Estimates for ideal, clean interfaces

Task: estimate the ML-estimated r2SCAN+rVV10 result for R-3m KNdS2(0001) on C2/c SrGa4O7(110).
Answer: work of separation 0.58 J/m²

Task: estimate the ML-estimated r2SCAN+rVV10 result for Al3Sc(111) on TiO2-ended BaTiO3(001) (cubic perovskite structure) (remark: this method failed a lab check: a work of adhesion's change between two substrates).
Answer: work of separation 1.81 J/m²

Task: estimate the ML-estimated r2SCAN+rVV10 result for P63/mmc Co(0001) on P-3m1 Ag2BaS2(0001) (remark: this method failed a lab check: work of separation).
Answer: work of separation 1.09 J/m²

Task: estimate the ML-estimated r2SCAN+rVV10 result for R-3c Zr3O(10-11)/I4/mmm Sr2ZnN2(001) (remark: this method failed a lab check: work of separation).
Answer: work of separation 1.76 J/m²

Q: What does ML-estimated r2SCAN+rVV10 give for P4132 Mo3Al2C(100) on Pmn21 AgCd2GaS4(110) (remark: this method failed a lab check: work of separation)?
A: The work of separation is 1.68 J/m².

Q: What does ML-estimated r2SCAN+rVV10 give for P21/m TiS3(001)/Fm-3m KBr(100)?
A: The work of separation is 0.25 J/m².

Q: What does ML-estimated r2SCAN+rVV10 give for P63/m Si3N4(10-10)/Pm-3m TlBr(110)?
A: The work of separation is 1.02 J/m².

Task: estimate the ML-estimated r2SCAN+rVV10 result for the YVO4(110)–Os(0001) interface (remark: this method failed a lab check: a work of adhesion's change between two substrates).
Answer: work of separation 1.08 J/m²